Machine-learning estimates, not calculations

ML-HSE06 gives Be on Mg's site next to Ga on O's site in MgO (space group Fm-3m) an energy released by the reaction Be_Mg(0) + Ga_O(0) → Be_Mg–Ga_O(0) of 1.71 eV.

ML-predicted HSE06 predicts that the nearest-neighbour configuration of the Fe-on-Si substitution and an extra O atom between lattice sites in α-quartz SiO2 has a binding energy, neutral complex from neutral partners of 1.6 eV.

ML-estimated HSE06 predicts that the Hf_Cd-P_Te complex in zinc-blende CdTe has a E_B (neutral) of 2.33 eV.

ML-estimated HSE06 gives the N_O-S_O complex in zincite (ZnO) a binding energy in the neutral charge state of 0.19 eV.

ML-estimated HSE06 gives the Al_Hf-Sr_Zr complex in Hf0.5Zr0.5O2 in hafnia's polar orthorhombic form, with Hf and Zr in alternate (001) planes a E_B (neutral) of 1.39 eV.

ML-predicted HSE06 predicts that a single O atom replacing Zr paired with Hf on the Zr sublattice at nearest-neighbour distance in monoclinic ZrO2 has an equilibrium binding energy at the host's own trapped hole's level of 0.08 eV.

surrogate HSE06 gives substitutional Sn on the Si sublattice beside Sc substituting for Si in silicon an energy lowering upon pairing, Sc_Si(0) + Sn_Si(0) → Sc_Si–Sn_Si(0) of 0.25 eV.

estimated HSE06 gives the K-on-Ge substitution and N occupying one O site on neighbouring sites in rutile GeO2 an energy released by the reaction K_Ge(+1) + N_O(+3) → K_Ge–N_O(+4) of 4.36 eV.

estimated HSE06 gives substitutional Ge on the C sublattice paired with a Ni interstitial in diamond a binding energy associated with Ge_C(0) + Ni_i(0) → Ge_C–Ni_i(0) of 0.24 eV.

ML-predicted HSE06 gives a nearest-neighbor pair of interstitial Cr and Al replacing an In atom in bixbyite In2O3 (space group Ia-3) a binding energy in the neutral charge state of 0.4 eV.

ML-HSE06 gives Lu on the Hf sublattice and Li at a site normally held by Hf on neighbouring sites in monoclinic HfO2 a binding energy of the neutral pair of 1.09 eV.

estimated HSE06 gives Nb on Si's site next to Sn on Si's site in beta-Si3N4 a binding energy (attraction positive) for Nb_Si(-1) + Sn_Si(0) → Nb_Si–Sn_Si(-1) of 0.74 eV.